Surrogate-model predictions

Task: estimate the surrogate r2SCAN+rVV10 result for rhombohedral PtCoO2(11-20) on a cubic YP(100) substrate.
Answer: work of separation 1.85 J/m²

Task: estimate the surrogate r2SCAN+rVV10 result for hexagonal Zr(10-10) on an orthorhombic Ca2Ge(001) substrate (remark: this method failed a lab check: work of separation).
Answer: work of separation 1.75 J/m²

Task: estimate the surrogate r2SCAN+rVV10 result for rhombohedral KSmS2(0001) on a hexagonal InN(0001)B substrate.
Answer: work of separation 0.96 J/m²

Task: estimate the surrogate r2SCAN+rVV10 result for Fm-3m Al(111) on R-3m BaNiF6(11-20) (remark: this method failed a lab check: work of separation).
Answer: work of separation 2.71 J/m²

Q: What does surrogate r2SCAN+rVV10 give for orthorhombic YSi(001) on an orthorhombic ScGe(111) substrate?
A: The work of separation is 1.64 J/m².

Task: estimate the surrogate r2SCAN+rVV10 result for cubic HoTl(111) on a cubic PrMg2(111) substrate.
Answer: work of separation 1.9 J/m²

Task: estimate the surrogate r2SCAN+rVV10 result for monoclinic TaSe3(001) on a cubic SiGe(110) substrate (remark: this method failed a lab check: work of separation).
Answer: work of separation 0.98 J/m²

Task: estimate the surrogate r2SCAN+rVV10 result for tetragonal FeGa3(001) on a cubic SrS(100) substrate.
Answer: work of separation 0.85 J/m²

Q: What does surrogate r2SCAN+rVV10 give for P42/mnm MgSb2O6(001) on F-43m ScAuSn(100)?
A: The work of separation is 3.6 J/m².

Task: estimate the surrogate r2SCAN+rVV10 result for cubic TiN(100) on a cubic LuN(100) substrate (remark: this method failed a lab check: work of separation).
Answer: work of separation 1.05 J/m²

Q: What does surrogate r2SCAN+rVV10 give for La(001) on SrHfO3(001) (orthorhombic perovskite structure) (remark: this method failed a lab check: a work of adhesion's change between two substrates)?
A: The work of separation is 1.43 J/m².

Q: What does surrogate r2SCAN+rVV10 give for Pnma Ru2Si(001) on Fm-3m Cs2ZrCl6(100) (remark: this method failed a lab check: work of separation)?
A: The work of separation is 0.43 J/m².